In place of calculations or measurements, all entries below give a machine-learned model's estimate of what the named method would yield. Some random noise has been added.

In ML-estimated r²SCAN, the relaxed work of separation (impurity left on the energetically preferred surface) associated with the Co (0001)/Al-terminated Ti<sub>2</sub>AlN (0001) junction incorporating 8.7 oxygen atoms per square nanometre (remark: not checked against measurements) is about 2.5 J m⁻².
Property: work of separation (relaxed, with the impurity staying on whichever surface gives the lower energy); system: the Nb (110)/YB-terminated YB<sub>2</sub> (11-21) stack with manganese at an areal density of 13.6 nm^-2 between the layers (remark: this method has passed no lab check, and failed one on pairs that react); ML-estimated r2SCAN+rVV10 value: 5.08 J m⁻².
If you need the interface segregation energy for one indium atom in place of a host Si atom at the interface of ScTaO<sub>4</sub> on Si (001) (remark: an idealized interface; a learned potential made the glass), ML-estimated r²SCAN gives about -0.39 eV.
The dopant segregation energy for one tellurium atom in place of a host Si atom placed at the Nb<sub>3</sub>Rh-on-Si (001) interface (remark: an idealized interface), according to ML-estimated r²SCAN, is about -1.3 eV.
For interstitial cobalt trapped by the vacancy-dopant cluster Sb2V in diamond-cubic Ge (Fd3̄m, No. 227), the interstitial trapping energy (energy before capture minus energy after, neutral charge states throughout) expected from ML-estimated HSE06 is 2.70 eV.
ML-estimated HSE06 total binding energy (energy released on assembling the neutral cluster from isolated neutral defects) for a vacancy decorated with two Se and two Be on adjacent substitutional sites in diamond-cubic Ge (Fd-3m): 6.1 eV.
We consider an interface between NiAl and Ge (110) containing one cobalt atom in an interstitial position (remark: an idealized interface), for which the ML-estimated r²SCAN dopant segregation energy (positive if the dopant prefers the semiconductor interior to every interface site) is -2.0 eV.
According to ML-estimated r²SCAN, the best-site segregation energy for an interface between NiGe and Si (001) containing a single manganese interstitial (remark: an idealized interface) equals -1.97 eV.
